These calculated values have been blurred a little, so none is exact.

Note on the Al$_{0.5}$Ga$_{0.5}$As/GaAs(001) heterojunction with an interfacial C_As defect (2D concentration of 0.78×10¹⁴ atoms per cm²): dopant energy at the interface relative to that in bulk Al$_{0.5}$Ga$_{0.5}$As with approximate r2SCAN meta-GGA is -0.09 eV.
For diffusion of In-site Fe via In vacancies in bixbyite In$_{2}$O$_{3}$ (triply negative, unpaired electrons: 5), approximate HSE06 hybrid DFT gives the migration barrier for 3D diffusion as 2.22 eV.
Note that the approximate HSE06 hybrid DFT pairing energy (> 0 is attractive) for neutral defects for a H–In defect pair (H$_\text{i}$–In$_\text{Hf}$) in monoclinic HfO$_{2}$ is about 5.52 eV.
If approximate r2SCAN meta-GGA is used for O migration by the interstitial mechanism in Au (Fm-3m, fcc), the resulting migration barrier for 3D diffusion is 0.50 eV.
